Surrogate-model predictions

Formula	Functional	Remark	Interface separation energy [J m-2]
Fm-3m Co2FeAl(110) on I4/mmm SnF4(001)	ML-estimated r2SCAN+rVV10	this method failed a lab check: work of separation	0.65
Pm-3n V3Si(100) on P-3m1 HfTe2(0001)	ML-estimated r2SCAN+rVV10	-	1.48